* MgNiCuF$_{6}$ (space group P-31c, trigonal): ML-r2SCAN and HSE06 ω$_{LO}$,max 584 cm-1
* Al$_{4}$Y$_{6}$O$_{15}$ (space group R3, rhombohedral): ML-DFT (r2SCAN) ω$_{LO}$,max 856 cm-1
* RbNaGdNbO$_{5}$ (space group P4/nmm, tetragonal): ML-r2SCAN and HSE06 ω$_{LO}$,max 846 cm-1
* Rb2Fe3LiF12 (space group R3): ML-r2SCAN and HSE06 ω$_{LO}$,max 646 cm-1
* MnUO$_{4}$ (space group Imma, orthorhombic): ML-r2SCAN+U and HSE06 ω$_{LO}$,max 767 cm-1
* MgAl$_{4}$O$_{7}$ (space group C2/c, monoclinic): ML-DFT (r2SCAN) ω$_{LO}$,max 1022 cm-1
* RbScTe2 (space group I4/mcm): ML-r2SCAN+rVV10 and r2SCAN ω$_{LO}$,max 289 cm-1
* Gd$_{2}$S$_{4}$O$_{15}$ (space group P2$_{1}$/c, monoclinic): ML-r2SCAN and HSE06 ω$_{LO}$,max 1395 cm-1
* CaFe(CO$_{3}$)$_{2}$ (space group P-1, triclinic): ML-r2SCAN+U and HSE06 ω$_{LO}$,max 1571 cm-1
* LiLu(IO$_{3}$)$_{4}$ (space group P-43n, cubic): ML-r2SCAN and r2SCAN+rVV10 ω$_{LO}$,max 859 cm-1
* Mg$_{8}$Cr$_{2}$Ga$_{6}$Mo$_{6}$O$_{15}$ (space group P-1, triclinic): ML-PBEsol+U ω$_{LO}$,max 660 cm-1
* Ba$_{2}$CrTaO$_{6}$ (space group Ibca, orthorhombic): ML-r2SCAN+U and PBEsol+U ω$_{LO}$,max 743 cm-1